Machine-learning estimates for real and hypothetical materials (not calculations).

| Crystal | Method | Remark | Work of separation with slabs frozen at the interface geometry [J/m²] |
|---|---|---|---|
| a-SiO2 with a Mo3Ag overlayer | ML-r²SCAN | a learned potential made the glass | 0.7 |